formula; symmetry; system; method; surface energy per unit area [J/m^2]
As₃La₂Pd₆; P-62m, hexagonal; (0001) surface plane; ML-DFT (PBEsol); 1.25